| Compound | Space group | Theory | Absorptive part of the interband relative permittivity at 3 eV |
|---|---|---|---|
| ScHfSnC | P63mc | ML-r²SCAN | 11.9 |
| intermetallic SrPt3Ga2 | P3 | ML-r²SCAN | 10.3 |
| Ta2TiNi4P4 (tantalum titanium nickel phosphide) | Pm | ML-r²SCAN | 15.3 |
| TaAl2Cu9As4S2 | Pmm2 | ML-r²SCAN | 14.0 |
| intermetallic Rb2Au4Bi5 | Fmmm | ML-r²SCAN | 11.2 |
| Pu2Zn4Ge2PdPt7 | P2 | ML-r²SCAN | 12.9 |
| Y3AlNi3Pd9 | P3m1 | ML-r²SCAN | 12.0 |
| intermetallic CdIn5Sn2 | Pbam | ML-r²SCAN | 5.46 |
| intermetallic Y2Ni3V | P3m1 | ML-r²SCAN | 14.6 |
| Ti5V5Ni2Sb6 (titanium vanadium nickel antimonide) | P21 | ML-r²SCAN | 15.7 |
| intermetallic La3Rh2AgIn3 | P-62m | ML-r²SCAN | 12.9 |
| Y2Ir4AlSi3 (yttrium iridium aluminum silicide) | P-4m2 | ML-r²SCAN | 12.3 |
| intermetallic BaCuAl2 | Cmcm | ML-r²SCAN | 12.1 |
| intermetallic Rh5CoAl4 | P4/mmm | ML-r²SCAN | 14.0 |
| Y3Au7Si4 (yttrium gold silicide) | C2/m | ML-r²SCAN | 14.9 |
| intermetallic MnAu6Ga | C2/m | ML-r²SCAN | 9.8 |
| intermetallic La4AuGa12 | Im-3m | ML-r²SCAN | 11.3 |
| intermetallic CaLaPdPt | Amm2 | ML-r²SCAN | 12.1 |
| intermetallic Bi2HfIr2 | P-3m1 | ML-r²SCAN | 14.8 |
| intermetallic LaNiHf4 | Pmma | ML-r²SCAN | 14.8 |
| Y4SiS2 | Cmcm | ML-r²SCAN | 8.1 |
| intermetallic ZrCuAgAl | P-6m2 | ML-r²SCAN | 13.0 |
| BaSm6BeGa4Au5 | Cm | ML-r²SCAN | 10.7 |
| Mn2Ni3N (manganese nickel nitride) | R-3m | ML-r²SCAN | 13.9 |
| intermetallic DyAu3In7 | R-3c | ML-r²SCAN | 15.0 |
| intermetallic Ca2YTaAl9 | Amm2 | ML-r²SCAN | 18.2 |
| LaPtAg | Cmcm | ML-r²SCAN | 11.8 |
| Sc2Cd2PRu2 | P-6m2 | ML-r²SCAN | 14.8 |
| Ba4Ca3Al16Pb | P6/mmm | ML-r²SCAN | 14.7 |
| intermetallic Co3Pt | Pmmn | ML-r²SCAN | 15.6 |
| Na4In2O (sodium indium oxide) | I4/mmm | ML-r²SCAN | 6.82 |
| intermetallic Ti2ZnSc | P4/mmm | ML-r²SCAN | 12.8 |